All results below come from a machine-learned surrogate that estimates what the named method would give; none is a calculation or measurement. Some random noise has been added.

The ML-predicted r2SCAN number for the relaxed work of adhesion of the Re(0001)/wolframite-type MgWO4(-111) boundary decorated with B impurities at 6.0e14 cm⁻² (remark: not checked against measurements) is 1.0 J/m2.
The ML-predicted r2SCAN+rVV10 prediction for the relaxed film-substrate work of separation of Sb(0001) in contact with ilmenite-type MgTiO3(10-14) across an interface containing 3.3 atoms of Mg per square nanometre (remark: this method failed a lab check: a work of adhesion's change between two substrates) is 0.9 J/m².
Within ML-predicted r2SCAN, the work of separation after relaxation for a film of In(101) on CrB-type VB(111) with a sheet density of 4.6e14 Ti atoms per cm² at the interface (remark: not checked against measurements) comes to about 2.4 J/m².
The ML-predicted r2SCAN+rVV10 relaxed adhesion energy (work per area to split the interface, minimized over which surface keeps the impurity) for the Ti(0001)/Al-ended 211 MAX-type Ti2AlC(0001) interface with 8.9 O atoms per square nanometre (remark: this method has passed no lab check, and failed one on pairs that react) is 1.8 J/m2.
